compound & space group & case & method & ionization energy [eV] \\
\hline
YO(OH) & P2$_1$/m & (1 0 -1) facet, from the bulk band edges & ML-r²SCAN & 5.67 \\
Ca$_2$PdF$_8$ & C2/m & (0 2 1) facet, from the bulk band edges & ML-HSE & 10.35 \\
HfV$_2$O$_7$ & P6$_3$/mmc & (11-20) facet, from the bulk band edges & ML-r²SCAN & 9.28 \\
K$_2$RbAgCl$_8$ & Cm & (1 0 1) facet, from the bulk band edges & ML-r2SCAN+rVV10 & 6.78 \\
VO$_2$F & Pnma & (0 0 1) facet, from the bulk band edges & ML-HSE & 10.01 \\
Lu$_2$RuO$_5$ & Pnma & (3 0 1) facet, from the bulk band edges & ML-HSE & 5.96 \\
CsSCN & Pnma & (0 0 1) facet, from the bulk band edges & ML-r2SCAN+rVV10 & 5.62 \\
BaMnF$_6$ & R-3m & (10-11) facet, from the bulk band edges & ML-HSE & 10.16 \\